{"compound": "SnNaP", "space_group": "Pnma", "system": "Mg in an interstitial position (Mg(i))", "method": "an ML model of the study of a defect (r2SCAN, against HSE06's band edges)", "remark": "further charges may be stable", "E_form (mid-gap Fermi level, growth conditions favoring the defect) [eV]": 2.46}
{"compound": "Ga3Ba3Si2", "space_group": "Cmcm", "method": "ML-DFT (r2SCAN)", "bulk modulus B_0 [GPa]": 39.4}
{"compound": "amorphous niobium lanthanum oxynitride (La/(Nb+La) = 0.03, N/(N+O) = 0.85)", "method": "ML-DFT (r2SCAN)", "remark": "a learned potential made the glass", "zero-frequency dielectric constant": 32.2}
{"compound": "amorphous Fe0.69Si0.2B0.11 alloy", "method": "ML-DFT (r2SCAN)", "remark": "a learned potential made the glass; the modulus is about 15% above a fully relaxed glass's", "elastic modulus (E) [GPa]": 169}
{"compound": "Si0.46875Ge0.53125/Si0.5625Ge0.3125Sn0.125 interface, pseudomorphic on Ge(110)", "method": "ML-HSE06 with spin–orbit coupling", "remark": "this method failed a lab check", "valence band discontinuity ΔE_v (positive if higher in the first layer) [eV]": -0.03}
{"compound": "Nd6O7Se2", "space_group": "P-3m1", "system": "(0001) slab, from the bulk band edges", "method": "ML-DFT (r2SCAN)", "remark": "4f levels left out", "E_vac − E_VBM [eV]": 4.83}
{"compound": "NpCoBa2O6", "space_group": "Fm-3m", "method": "ML-r2SCAN+U", "heat of formation [eV atom⁻¹]": -2.87}
{"compound": "a-Ti0.53Y0.47O1.765", "method": "ML-r2SCAN+rVV10", "remark": "a learned potential made the glass", "material density [g/cc]": 4.61}
{"compound": "Ru2TeS3", "space_group": "P21", "method": "ML-r2SCAN+rVV10", "r2SCAN-BTE orientationally averaged lattice thermal conductivity at 300 K in the isotopically pure limit [W/m-K]": 19.3}
{"compound": "Ba3GeO5", "space_group": "R3m", "method": "ML-DFT (r2SCAN)", "optical permittivity ε_opt": 3.51}
{"compound": "C2/m CuNbO3(110)/I41/amd Mg2NF(001) stack", "method": "ML-r2SCAN+rVV10", "remark": "this method failed a lab check", "work of interfacial separation [J m⁻²]": 1.26}
{"compound": "HfNi2P", "space_group": "P21/m", "method": "ML-DFT (r2SCAN)", "heat of formation [eV atom⁻¹]": -0.88}
{"compound": "Sr3Zr3Zn12Au2", "space_group": "Immm", "method": "ML-DFT (r2SCAN)", "electron-phonon resistivity at 300 K [μΩ cm]": 76}
{"compound": "P63/mmc LaSeF(10-10) covered by P63/mmc AgAlO2(10-10)", "method": "ML-r2SCAN+rVV10 with HSE06 band edges", "valence band discontinuity ΔE_v (positive if higher in the film) [eV]": -0.93}
{"compound": "Im-3m Mo(110)/Fm-3m Ir(100) stack", "method": "ML-r2SCAN+rVV10", "remark": "this method failed a lab check", "work of interfacial separation [J m⁻²]": 6.49}
{"compound": "Ga9PdTb2", "space_group": "P4/mmm", "method": "ML-DFT (r2SCAN)", "bulk modulus B_0 [GPa]": 84}
{"compound": "Be2Na3SbO6", "space_group": "C2/m", "system": "(1 3 1) slab", "method": "ML-DFT (r2SCAN)", "E_vac − E_VBM [eV]": 5.02}
{"compound": "a-La0.69Si0.21Ti0.1O1.655", "method": "ML-DFT (r2SCAN)", "remark": "a learned potential made the glass", "formation energy per atom [eV atom⁻¹]": -3.47}
{"compound": "Ag2HgSnSe4", "space_group": "I-4", "system": "temperature: 300", "method": "ML-r2SCAN+rVV10", "r2SCAN-BTE orientationally averaged lattice thermal conductivity at 300 K in the isotopically pure limit [W/m-K]": 0.303}
{"compound": "Zr2Ca10TeN8", "space_group": "P-3m1", "method": "ML-r2SCAN+rVV10", "heat of formation [eV atom⁻¹]": -1.32}
{"compound": "Si5O(PO4)6 (silicon oxide phosphate)", "space_group": "R-3", "system": "Ag dopant on a Si site (AgSi), in the growth that favours it most", "method": "ML-r2SCAN with HSE06 band edges", "remark": "further charges may be stable", "energy of defect formation with the Fermi level at the gap centre [eV]": 2.68}
{"compound": "YB3O6 (yttrium metaborate)", "space_group": "I-42d", "system": "pair of B_Y and Y_B antisite defects, charge: 0", "method": "ML-DFT (r2SCAN)", "energy required to interchange two atoms on nearby lattice sites [eV]": 6.67}
{"compound": "Pm-3m YPd3(110) on a Cmc21 Si2N2O(010) substrate", "method": "ML-r2SCAN+rVV10 with HSE06 band edges", "remark": "this method failed a lab check", "n-type SBH [eV]": 4.11}
{"compound": "ScSbO4", "space_group": "Cmmm", "method": "ML-r2SCAN+U and HSE06", "optical permittivity ε_opt": 3.93}